Surrogate-model predictions

surrogate r2SCAN+rVV10 predicts that Fm-3m HfN(100) on P4/mmm Ba2Nb5O9(001) has a W_sep of 1.71 J/m^2.

surrogate r2SCAN+rVV10 gives F-43m GaP(100) on P63/mmc MoS2(0001) a W_sep of 0.3 J/m^2.

surrogate r2SCAN+rVV10 gives Cmcm SrSn(111) on P63/mmc Co(10-10) a W_sep of 2.19 J/m^2.

surrogate r2SCAN+rVV10 gives tetragonal YSi₂ (103) with a NdPt₂ (100) overlayer a W_sep of 2.96 J/m^2.

surrogate r2SCAN+rVV10 predicts that NaF (001) (rock salt structure) with a Cu (111) overlayer (remark: this method failed a lab check: a work of adhesion's change between two substrates) has a W_sep of 0.38 J/m^2.

surrogate r2SCAN+rVV10 predicts that P6/mmm YCu5(0001) on P6/mmm BaAg5(0001) has a W_sep of 2.52 J/m^2.

surrogate r2SCAN+rVV10 gives cubic CdSe (100) with a Ba₃P₄ (110) overlayer a W_sep of 0.87 J/m^2.

surrogate r2SCAN+rVV10 gives VB (111) with a Pd₂Si (101̄0) overlayer a W_sep of 3.5 J/m^2.